Task: estimate the ML-DFT-r2SCAN result for monoclinic Na3Li3Ga2Rh4O12 [No. 14].
Answer: hole effective mass m_h* 5.8 m_0

Q: What does ML-r2SCAN+rVV10 give for Cs2AgVSe4 [Fddd]?
A: The hole effective mass m_h* is 1.52 m_0.

Q: What does ML-r2SCAN+rVV10 give for rhombohedral La8Ag8Te8Se7O [No. 166]?
A: The hole effective mass m_h* is 0.66 m_0.

Q: What does ML-r2SCAN+rVV10 give for tetragonal Al6Ag2Te10Au2S [No. 121]?
A: The hole effective mass m_h* is 0.73 m_0.

Task: estimate the ML-DFT-r2SCAN result for monoclinic PaNbSb2O8 [No. 7].
Answer: hole effective mass m_h* 2.07 m_0

Task: estimate the ML-r2SCAN+rVV10 result for tetragonal Sr4Bi2Se [No. 122].
Answer: hole effective mass m_h* 0.50 m_0

Task: estimate the ML-r2SCAN+rVV10 result for triclinic CsTlBr6 [No. 2].
Answer: hole effective mass m_h* 2.71 m_0

Task: estimate the ML-r2SCAN+rVV10, averaged at 300 K result for Li12ScAlO11 [C2/m].
Answer: ⟨m_h*⟩ 2.81 m_0

Task: estimate the ML-r2SCAN+rVV10 result for orthorhombic Sr3Ca2Tl3Br9Cl4 [No. 63].
Answer: hole effective mass m_h* 2.39 m_0

Q: What does ML-DFT-r2SCAN give for triclinic K10Mg6GaH4F21 [No. 2]?
A: The hole effective mass m_h* is 13.8 m_0.

Task: estimate the ML-DFT-r2SCAN result for Li3Zn6In3Pd2O16 [Pm].
Answer: hole effective mass m_h* 2.58 m_0

Q: What does ML-r2SCAN+rVV10 give for S30H34N8O8 [P-1]?
A: The hole effective mass m_h* is 11.7 m_0.

Task: estimate the ML-r2SCAN+rVV10 result for monoclinic C15H16IYO3 [No. 4].
Answer: hole effective mass m_h* 6.5 m_0

Q: What does ML-r2SCAN+rVV10 give for monoclinic Sr2CuI6 [No. 14]?
A: The hole effective mass m_h* is 3.6 m_0.

Task: estimate the ML-r2SCAN+rVV10 result for monoclinic K2NbAt4Br2 [No. 12].
Answer: hole effective mass m_h* 5.4 m_0

Q: What does ML-r2SCAN+U+rVV10 give for TiH2Br3 [P63/mmc]?
A: The hole effective mass m_h* is 3.7 m_0.

Q: What does ML-r2SCAN+rVV10 give for trigonal Tl2IIrCl6 [No. 164]?
A: The hole effective mass m_h* is 2.65 m_0.

Q: What does ML-DFT-r2SCAN give for monoclinic BaAl2Ge2O8 [No. 14]?
A: The hole effective mass m_h* is 17.7 m_0.

Task: estimate the ML-r2SCAN+U result for trigonal KAc3Co2O9 [No. 150].
Answer: hole effective mass m_h* 3.8 m_0

Q: What does ML-r2SCAN+rVV10 give for monoclinic KGeICl2 [No. 11]?
A: The hole effective mass m_h* is 0.74 m_0.

Task: estimate the ML-r2SCAN+rVV10 result for Bi2O2(SO4) [Pnma].
Answer: hole effective mass m_h* 1.95 m_0

Task: estimate the ML-DFT-r2SCAN result for rhombohedral NaLi3(NO3)4 [No. 155].
Answer: hole effective mass m_h* 15.1 m_0

Q: What does ML-r2SCAN+U give for trigonal PbSn3O8 [No. 164]?
A: The hole effective mass m_h* is 3.22 m_0.

Q: What does ML-r2SCAN+U+rVV10 give for tetragonal NaMn4Br9 [No. 88]?
A: The hole effective mass m_h* is 5.6 m_0.